Predictions of a model fitted to DFT for materials that may not exist (not first-principles results):

compound, symmetry, functional, cohesive energy with SOC [eV/atom]
Ba2MgAu3, Pmmn, ML-r2SCAN, 3.46